Calculated results with some random noise added

Calculations on the complex formed by fluorine replacing oxygen and barium replacing hafnium in monoclinic HfO2 with approximate HSE06 yield an association energy for (Ba_Hf-F_O)′′′ formed from Ba_Hf′′ + F_O′ (energy cost of separating the pair) of 1.05 eV.

With approximate HSE06, we obtain for the complex formed by a carbon self-interstitial and a carbon self-interstitial in 4H-SiC an association energy for (C_i-C_i)^× formed from C_i^× + C_i^× (energy cost of separating the pair) of 5.01 eV.